Pb2OClF in Cmme by ML-HSE06 => ε_inf 4.21
Mn2Ga2S5 homobilayer by ML-r²SCAN+rVV10 (remark: this method failed a lab check) => work of adhesion 0.273 J/m^2
FeCoNi2Pd4 in P4/mmm by ML-r2SCAN => plasma frequency ωp 6.09 eV
Sn3S2Br2 in C2/m by ML-HSE06 => predicted bandgap energy 1.44 eV
La2ScPt2 in P4/mbm by ML-r2SCAN => predicted bandgap energy 0.00 eV
film of NiGa on 4H-SiC(000-1) by ML-r²SCAN with HSE06 band edges (remark: this method failed a lab check) => barrier height ΦBn 1.61 eV
MgAl2ZnHgSe6 (-121) surface in P-1 by ML-r2SCAN => valence band maximum below the vacuum level 6.08 eV
a-In–Te–Se (34 at.% In, 18 at.% Te and 48 at.% Se) by ML-r²SCAN+rVV10 (remark: a learned potential made the glass) => E-modulus 29.7 GPa